Estimates from a network trained on simulations

Antisite Sm on the Cs sublattice (SmCs) in CsSmSnS$_4$ (space group P2$_1$2$_1$2$_1$, no. 19) was studied in ML-HSE (remark: further charges may be stable; 4f levels left out), where its transition level above valence band (+1/0) equals 2.20 eV.
Within ML-HSE, glassy Ta–Ge–O (19.3 at.% Ta, 10.8 at.% Ge and 69.9 at.% O) (remark: a learned potential made the glass) is found to have a predicted gap with tail states of 4.77 eV.
Within ML-r2SCAN with HSE06 band edges, ScPd on In2AsP(001) (remark: this method failed a lab check) is found to have an electron barrier of -0.25 eV.
a film of Pd(001) on GaN(11$\bar{2}$0) was studied in ML-r2SCAN+rVV10 (remark: this method failed a lab check), where its work of separation equals 2.29 J/m².
The (201) surface of CsTiI3 (space group C2/c) (from the bulk band edges) was studied in ML-r2SCAN+U+rVV10, where its ionization energy equals 4.62 eV.
Within ML-HSE, Ag5Se2F (space group Cm) is found to have a predicted band gap of 0.10 eV.
YAg$_3$O$_3$ (space group R$\bar{3}$, no. 148) was studied in ML-r²SCAN, where its hole mass equals 2.61 m_e.
a film of Sr(111) on NaF(001) was studied in ML-r2SCAN+rVV10 (remark: this method failed a lab check), where its work of separation equals 0.27 J/m².
the HfMnCu (130) surface (space group Cmcm, no. 63) was studied in ML-r²SCAN, where its adsorption energy of H by r2SCAN equals -0.95 eV.
cubic CaF$_2$(111) grown on cubic CdSe(110) was studied in ML-r2SCAN+rVV10 with HSE06 band edges, where its valence offset (film less substrate) equals -4.07 eV.
the AuGa/Si(001) interface, with interfacial Al was studied in ML-r²SCAN, where its interface energy equals 0.67 J/m².
Sr3YMnCrO8 (space group #38) was studied in ML-r2SCAN+U (remark: without LO-TO splitting), where its highest zone-center phonon equals 732 cm⁻¹.
Cu$_3$SbS$_4$ (space group P$\bar{4}$3m, no. 215) was studied in ML-r²SCAN, where its plasma frequency equals 1.80 eV.
Within ML-r2SCAN+rVV10, Sc$_2$SnS (space group I4$_1$/amd, no. 141) is found to have a plasma frequency of 2.51 eV.
Within ML-r2SCAN+rVV10, the SrBaTiI$_4$ (001) surface (space group P4/nmm, no. 129) is found to have an ionization energy of 3.43 eV.
Ga(010) on BeAl2O4(100) (olivine structure) was studied in ML-r2SCAN+rVV10 with HSE06 band edges, where its electron barrier equals 4.61 eV.